1. NbMo₂O₈ [P4̄3m]: ML-r2SCAN+U bulk modulus 87 GPa
2. cubic Si(111) with an orthorhombic Mo₂C(111) overlayer: ML-r2SCAN+rVV10 (remark: this method failed a lab check) work per unit area to separate the interface into two free surfaces 3.70 J/m2
3. La₃Hf₅Fe₆Ir [Imm2], (Fe_Hf + Hf_Fe) defect complex, charge: 0: ML-r²SCAN antisite pair formation energy (nearby sites) 1.30 eV
4. TiCo₄ [R3̄m]: ML-r²SCAN bulk modulus 184 GPa
5. AgAlSiSe₄ [I4̄]: ML-r2SCAN+rVV10 (remark: without LO-TO splitting) ω_max(Γ) 445 cm⁻¹
6. monolayer TiS3 on Ti3C2Cl2: ML-r2SCAN+rVV10 unrelaxed W_sep 0.28 J/m2
7. rhombohedral GeS(112̄0) with a tetragonal BaHI(001) overlayer: ML-r2SCAN+rVV10 (remark: this method failed a lab check) work per unit area to separate the interface into two free surfaces 0.26 J/m2
8. ordered Sr₀.₅Ca₀.₅Zn (100) surface [Pmc2₁]: ML-r²SCAN γ_surf 0.65 J/m2
9. non-crystalline Ga₀.₀₅Ge₀.₃₅Se₀.₄₁S₀.₁₉: an ML model of a learned potential density (d) 4.11 g/cm^3
10. Sc₅ZrAl₄ (001) surface [P4/mmm]: ML-r²SCAN γ_surf 1.52 J/m2
11. RhSc(TaO₄)₂ [I4̄m2], at 300 K: ML-r²SCAN isotopically pure κ_ph 4.7 W/m·K
12. cubic SiGe(110) with an olivine-type BeAl₂O₄(101) overlayer: ML-r2SCAN+rVV10 (remark: this method failed a lab check) work per unit area to separate the interface into two free surfaces 1.43 J/m2
13. AuP₂F₁₂ [P3m1]: ML-r2SCAN+rVV10 bulk modulus 19.4 GPa
14. ordered Ta₀.₅Nb₀.₅InO₄ [C2/m]: ML-r²SCAN static relative permittivity 54.0
15. La₃TeO₆Cl₃ (011) surface [C2/c]: ML-RPBE Cl adsorption energy (RPBE) 0.65 eV
16. tetragonal Cu₂ZnGeSe₄(101) with a rhombohedral MgPSe₃(0001) overlayer: ML-r2SCAN+rVV10 (remark: this method failed a lab check) work per unit area to separate the interface into two free surfaces 0.22 J/m2
17. Fr₅Fe₈S₁₀ [I4/m]: ML-r²SCAN shear modulus 19.2 GPa
18. non-crystalline Pb₀.₄₆Te₀.₂₄Bi₀.₂W₀.₁O₁.₅₄: ML-r2SCAN+rVV10 (remark: a learned potential made the glass) mass per unit volume 7.52 g/cm^3
19. ordered Mg₀.₄Hg₀.₂Zn₀.₄S [I4̄m2]: ML-r²SCAN average lattice thermal conductivity κ_L at room temperature without isotope scattering (Boltzmann transport equation, r2SCAN) 3.8 W/m·K
20. TiRu contact on Ge(001): ML-r2SCAN with HSE06 band edges (remark: this method failed a lab check) Φ_Bn 0.49 eV
21. Sc₃Mn₂Pb₉ [Immm], v_{Mn}⁰, Mn-rich: ML-r²SCAN defect formation enthalpy ΔH_f -0.01 eV
22. non-crystalline SiScSrOxNy (Si:Sc:Sr = 66:24:10, O:N = 83:17): ML-r²SCAN (remark: a learned potential made the glass) predicted E_gap (incl. tail states) 3.53 eV
23. HfP₂Se₇ [R3]: ML-r2SCAN+rVV10 static relative permittivity 9.6
24. bilayer ScOCl: ML-r2SCAN+rVV10 (remark: this method failed a lab check) energy per unit area required to separate the layers 0.209 J/m2